ML-r2SCAN predicts that the (1 7 0) facet of Cu$_{3}$Al$_{4}$Ge$_{4}$ in No. 72 has a surface energy σ of 0.80 J/m^2.